Machine-learning estimates, not calculations

Q: What does ML-r²SCAN+rVV10 give for I41md NbP(001) on I4/m Nb21S8(100)?
A: The ideal work of separation (W_sep) is 4.2 J m⁻².

Q: What does ML-r²SCAN+rVV10 give for Y (0001) on top of Nb2O5 (110) (remark: this method failed a lab check: a work of adhesion's change between two substrates)?
A: The separation work is 3.6 J m⁻².

Q: What does ML-r²SCAN+rVV10 give for R-3 NaBiO3 (0001) on P-3m1 BaMg2Sb2 (0001)?
A: The ideal work of separation (W_sep) is 1.4 J m⁻².

Q: What does ML-r²SCAN+rVV10 give for C2/m Ga4GeO8 (20-1) on F-43m GaSb (111)A?
A: The ideal work of separation (W_sep) is 0.9 J m⁻².

Q: What does ML-r²SCAN+rVV10 give for P63/mcm Ti5Si3 (0001) on R-3m Bi2Te2Se (0001) (remark: this method failed a lab check: work of separation)?
A: The ideal work of separation (W_sep) is 1.9 J m⁻².

Task: estimate the ML-r²SCAN+rVV10 result for Pm-3m YZn(100) on Im-3m K(100).
Answer: ideal work of separation (W_sep) 0.9 J m⁻²

Task: estimate the ML-r²SCAN+rVV10 result for Pm-3m TbZn (111) on Pm-3m YB6 (111).
Answer: ideal work of separation (W_sep) 2.3 J m⁻²

Task: estimate the ML-r²SCAN+rVV10 result for Ni (111) on top of VN (001) (remark: this method has passed no lab check, and failed one on pairs that react).
Answer: separation work 2.8 J m⁻²